Ga5SiS8 (space group P2/m, #10), Si-on-Ga antisite, in the growth that favours it most; ML-r2SCAN with HSE06 band edges (remark: further charges may be stable); E_f(q = -1, E_F = E_VBM): 2.8 eV
Zn6Fe4Ge5B (space group R-3c, #167); ML-r²SCAN; volume-normalised absorption cross-section of a small spherical particle in water over 700–1350 nm: 3.6 μm²/μm³
ZrTi3Ni6Ir2 (space group Pa-3, #205); ML-r²SCAN; energy by which FM order is favored over the best competing order: 1 meV per magnetic atom
Ni3Sn2Te3Au3 (space group Pmm2, #25); ML-r2SCAN+rVV10; cohesive energy E_c including the spin-orbit interaction: 3.7 eV atom⁻¹